Machine-learning estimates, not calculations

crystal  symmetry  case  method  remark  result
polar orthorhombic HfO2  -  Y on the Hf site paired with a Hf vacancy [-5]  surrogate r2SCAN  -  activation energy for migration 2.87 eV
monoclinic ZrO2  P21/c  C on Zr's site next to W on Zr's site  ML-predicted HSE06  shallow levels aren't counted  thermodynamic charge transition level (-1/-2) from the valence band 4.11 eV
θ-Al2O3  -  extra, interstitial Mn atom beside a Fe_i interstitial  ML-predicted HSE06  shallow levels aren't counted  transition level below conduction band (+5/+4) 6.12 eV
2H-AlN  -  Re on the Al site next to an Al vacancy  ML-HSE06  shallow levels aren't counted  +1/0 charge-state transition energy above the VBM 1.7 eV
3C-SiC  -  Se on the Si site beside B on the Si site  estimated HSE06  shallow levels aren't counted  ε(+1/0) referenced to the valence band edge 2.13 eV
diamond-cubic C  -  interstitial vanadium diffusion, 2+ charge state  ML-estimated DFT-HSE06  -  migration barrier 1.55 eV
β-Ga2O3  -  nearest-neighbor pair of a Ni interstitial and substitutional Cd on the Ga sublattice  ML-HSE06  -  reaction energy gain for Cd_Ga(0) + Ni_i(+2) → Cd_Ga–Ni_i(+2) 0.46 eV
bulk 2H-WS2  -  Ti_W-N_i pair  estimated HSE06  -  pair binding energy at total charge 0 1.2 eV
hexagonal La2O3  -  Te(i) [0]  surrogate HSE06  -  rate-limiting migration barrier 0.7 eV
wurtzite GaN  -  O_N-Y_Ga complex  surrogate HSE06  -  binding energy (positive if they attract) (Fermi level at mid-gap) 0.45 eV
zinc-blende GaAs  -  nearest-neighbour configuration of substitutional Hf on the Ga site and an interstitial H atom  ML-HSE06  shallow levels aren't counted  position of the +2/0 level above the VBM 0.38 eV
YF3  -  +1 state of interstitially diffusing Br, orthorhombic  ML-predicted r2SCAN  -  hopping barrier for long-range diffusion 0.88 eV
β-Si3N4  -  Al_Si-As_Si pair  ML-HSE06  -  complex binding energy for total charge -2 -0.39 eV
diamond cubic Si  Fd-3m  complex of interstitial Li and Ag at a site normally held by Si at nearest-neighbour separation  estimated HSE06  -  binding energy (positive if they attract) (Ag_Si(-2) + Li_i(+1) → Ag_Si–Li_i(-1)) 1.2 eV
zinc-blende AlAs  -  complex of iodine replacing an arsenic atom and a sodium atom at an interstitial site  ML-estimated HSE06  -  binding energy (positive if they attract) (Fermi level at the conduction band's bottom) 0.27 eV
bixbyite In2O3  -  lithium in place of one indium atom paired with lutetium replacing an indium atom  ML-HSE06  -  binding energy (attraction positive) for Li_In(-1) + Lu_In(0) → Li_In–Lu_In(-1) 0.21 eV
MgO  Fm-3m  Al_Mg-O_i pair  estimated HSE06  -  binding energy (Fermi level at mid-gap) 0.09 eV
zinc-blende BAs  -  Cu_B-V_B complex  surrogate HSE06  -  binding energy of the complex formed via Cu_B(-1) + v_B(0) → Cu_B–v_B(-1) 0.99 eV
wurtzite ZnO  -  tin at a zinc site beside a niobium atom occupying a zinc site  ML-predicted HSE06  -  binding energy (positive if they attract) (Nb_Zn(+1) + Sn_Zn(+2) → Nb_Zn–Sn_Zn(+3)) -0.68 eV
c-BN  -  C_N-Ni_i complex  surrogate HSE06  shallow levels aren't counted  E(0/-1) − E_VBM 4.34 eV
rutile TiO2  P42/mnm  H_i defect as a nearest neighbour of C at an interstitial site  surrogate HSE06  shallow levels aren't counted  ε(0/-1) referenced to the valence band edge 3.19 eV